Q: What does ML-DFT (r2SCAN) give for Al4 Cd1 P4 S1 (I-4)?
A: The ε<sub>inf</sub> is 7.21.

Task: estimate the ML-r2SCAN+U and PBEsol+U result for Sr5Mn5O13 (P4/m).
Answer: ε<sub>inf</sub> 7.60

Q: What does ML-r2SCAN+U and HSE06 give for Cl8 Mn3 Na2 (C2/c)?
A: The ε<sub>inf</sub> is 2.79.

Q: What does ML-hybrid DFT (HSE06) give for Ba3 O9 Sm4 (R3)?
A: The ε<sub>inf</sub> is 3.76.

Task: estimate the ML-DFT (r2SCAN) result for CsTi3Br6F (P21).
Answer: ε<sub>inf</sub> 3.74

Task: estimate the ML-hybrid DFT (HSE06) result for TbHo3Ta2O11 (P2/c).
Answer: ε<sub>inf</sub> 4.03

Task: estimate the ML-hybrid DFT (HSE06) result for Ba2BiSbPbO8 (C2/m).
Answer: ε<sub>inf</sub> 4.72

Task: estimate the ML-hybrid DFT (HSE06) result for Cs1 Lu1 O8 W2 (C2/c).
Answer: ε<sub>inf</sub> 3.89

Task: estimate the ML-r2SCAN and r2SCAN+rVV10 result for Ag1 Au1 Cl1 I6 Pa1 (P-1).
Answer: ε<sub>inf</sub> 5.14

Task: estimate the ML-DFT (r2SCAN) result for Ag1 Sc5 Se6 Te2 (Cmmm).
Answer: ε<sub>inf</sub> 9.7

Task: estimate the ML-hybrid DFT (HSE06) result for TbFe3(YO3)4 (R32).
Answer: ε<sub>inf</sub> 4.48

Q: What does ML-hybrid DFT (HSE06) give for O6 Sb1 Sn1 Y1 (P-31c)?
A: The ε<sub>inf</sub> is 3.57.